ML-r2SCAN+rVV10 predicts that trigonal SbTeBr in P3m1 has a predicted band gap E_g of 1.1 eV.

ML-r2SCAN+rVV10 gives amorphous Ti52Ta34Si14 oxide (remark: a learned potential made the glass) a dens. of 5.2 g/cm^3.

ML-DFT-r2SCAN predicts that Pd6PH2 in P2221 has a Drude plasma frequency calculated with r2SCAN of 3.6 eV.

ML-r2SCAN with HSE06 band edges gives Cl replacing Se in tetragonal Cu₂Se in P4₃2₁2 (remark: further charges may be stable) an E(+/0) - E_VBM of 1.3 eV.

ML-DFT-r2SCAN predicts that monoclinic MoAl₂O₆ in C2 has a ΔE_f of -2.7 eV atom⁻¹.

ML-r2SCAN+rVV10 with HSE06 band edges predicts that P42/mnm RuO2(101) on P21/c La2SiO5(010), fit 4 (remark: this method failed a lab check) has an n-type SBH of 3.8 eV.

ML-r2SCAN+rVV10 with HSE06 band edges gives F-43m GaAs(110) on P63mc ZnO(0001)A, fit 2 a valence band offset E_v(GaAs) − E_v(ZnO) of 1.9 eV.

ML-DFT-r2SCAN gives tetragonal AlGa₄Zn₄ in I4/mmm an intraband plasma frequency of 9.9 eV.

ML-DFT-r2SCAN gives the (100) face of orthorhombic InPd₄Mn₃ in Pmma a work function φ of 4.5 eV.

ML-PBEsol+SOC predicts that monoclinic Ti₉Zr₃TeN in C2/m has a ρ(300 K) of 167 μΩ-cm.

ML-HSE06+SOC predicts that the Al₀.₇₅In₀.₂₅Sb/MgTe₀.₇₅Se₀.₂₅ heterojunction (substrate: GaSb(001)) (remark: this method failed a lab check) has a valence band offset E_v(In₀.₂₅Al₀.₇₅Sb) − E_v(MgSe₀.₂₅Te₀.₇₅) of 1.4 eV.

ML-DFT-r2SCAN gives a neutral Y vacancy in SrY2MnN4 in Cmcm (Y-rich) a defect formation enthalpy ΔH_f of 6.6 eV.

ML-DFT-r2SCAN gives Mn as a dilute alloying solute in hexagonal Al in P6₃/mmc a solution enthalpy referenced to the pure solute element of -0.5 eV.

ML-DFT-r2SCAN predicts that ScNbFe2CoSi in Cmc21 has a ΔE_f of -0.4 eV atom⁻¹.

ML-DFT-HSE06 predicts that tetragonal LaCa₅Sr₄ in P4/mmm has a predicted band gap E_g of 0.0 eV.

ML-r2SCANh predicts that a neutral S vacancy in monoclinic In₂Zr₆Er₄S₂₁ in Pc (S-rich) has a defect formation enthalpy ΔH_f of 2.3 eV.

ML-HSE06 on a learned potential's paths gives La vacancy migration in trigonal CoLaTeO₆ in P312 (ion charge: 3, path: the easiest) an E_mig of 2.6 eV.

ML-DFT-r2SCAN predicts that Sr4CaSi3 in P1 has a predicted band gap E_g of 0.0 eV.

ML-rev-vdW-DF2 gives CuIrIn4 in Pmma a ΔE_f of -0.1 eV atom⁻¹.

an ML model of the study of a defect (r2SCAN, against HSE06's band edges) gives Ta on W's site in WO3 in Pnma (remark: further charges may be stable) a ΔH_f of the defect at E_F = E_VBM + E_g/2 in its most favorable growth limit of 1.0 eV.

ML-DFT-r2SCAN gives B₃₇La₅Ni₅₈ amorphous alloy (remark: a learned potential made the glass; the modulus is about 15% above a fully relaxed glass's) a tensile modulus of 150 GPa.

ML-DFT-r2SCAN predicts that crystalline Ni3Ir on amorphous HfO2 (remark: a learned potential made the glass) has an unrelaxed W_sep of 1.6 J m⁻².

ML-DFT-r2SCAN gives monoclinic WTa₉ in P2₁/m an intraband plasma frequency of 6.4 eV.

ML-DFT-r2SCAN predicts that the (301) surface of NiPt8 in I4/mmm has a γ_surf of 1.7 J m⁻².